A fitted model's guesses for real and hypothetical materials:

## a-Sb–Te–Se (24 at.% Sb, 68 at.% Te and 8 at.% Se)
ML-r²SCAN with HSE06's shift results
remark: a learned potential made the glass; this method failed a lab check
estimated E$_{g}$ (Tauc): 0.55 eV

## InAlAs$_{2}$(001)–ErSi interface
ML-r²SCAN with HSE06 band edges results
remark: this method failed a lab check; 4f levels left out
n-type Schottky barrier: 0.30 eV